Machine-learning estimates, not calculations

Within ML-HSE06, an extra Ni atom between lattice sites adjacent to La on the Hf sublattice in polar orthorhombic HfO2 is found to have a E_B (neutral) of 2.98 eV.